A fitted model's guesses for real and hypothetical materials (not calculations):

1. MoSe2(0001) with a Ba3V2O8(01-12) overlayer: ML-r2SCAN+rVV10 (remark: this method failed a lab check) work of interfacial separation 0.3 J m⁻²
2. Cu8Hg3Na2O16 (P1): ML-r2SCAN+U shear modulus 25 GPa